Surrogate-model predictions

Within estimated r2SCAN, Ge migration by the interstitial mechanism in ZrO2 (P21/c) (monoclinic, charge +2) is found to have a migration barrier of 2.84 eV.
Within ML-predicted HSE06, Re on Ga's site next to interstitial O in beta-Ga2O3 (C2/m) is found to have a complex binding energy (isolated defects minus complex) for (Re<sub>Ga</sub>-O<sub>i</sub>)<sup>+</sup> formed from Re<sub>Ga</sub><sup>+</sup> + O<sub>i</sub><sup>0</sup> of 1.31 eV.